amorphous Sn36Ag17Se47
functional: ML-r2SCAN+rVV10
remark: a learned potential made the glass
mean bond length: 2.718 Å